Estimates, from a fitted model

Columns: ML-estimated volume per atom [Å³]; ML-estimated bulk modulus [GPa]; ML-estimated thermal conductivity [W/(m K)]
AlCuH₂₈S₂BrO₂₂ (P1̄), 9.16 23.6 1.76
YEr₃Bi₅ (P6₃/mcm), 28.5 66 9.8
HfVP, 15.03 176 17.6
Sr3InSe4Cl, 27.9 40.9 0.80
SrNdTiFeO₆, 12.08 168 2.73
Pd4S12I3O16F8, 18.28 14.1 2.03
GaGeH9C4Cl5, 15.38 8.6 1.41
AsPb2TaO7 (P21/c), 14.79 71 1.40
Rb3Zr2Ta5Se18, 28.5 23.7 0.70
DyCu₄Sb (F4̄3m), 16.13 100 18.6
Y₃SiAgS₇, 20.4 72 1.08
Ca₅Ge₄, 26.1 50 1.52
As2Co3O8, 11.90 90 3.58
BaGdCuBO₅ (P4bm), 12.54 108 3.75
LaIn, 31.0 48.7 13.2
Ba₂TeH₂O₅F₂, 14.43 51 1.15
NdCoAg₅, 18.49 91 24.9
HoAs₄HO₁₂, 12.67 69 3.35
Tc0.94Pd0.06, 14.34 291 42.2
Ge₄SbH₉N₄, 13.40 17.4 3.14
LuMoP₃, 16.84 143 7.7
YSbPt5, 17.40 182 15.1
Tb(HS)₃, 15.29 37.7 1.67
Ho₃In₅O₁₂, 13.42 165 6.6
YH4C4O7, 10.24 29.5 2.01
LiS2Si, 18.67 33.2 4.10
BH₅Ge₅BrVO₂, 15.32 28.5 1.45
Rb₃CuAg₃C₇N₇, 21.6 19.1 1.08
SmB₄Ru, 10.49 209 19.3
CuH₆C₂BrO₂F₂, 11.01 15.5 1.30
Na₃BaGeAgF₂, 21.9 32.7 3.76
SmNiP2, 17.02 116 12.4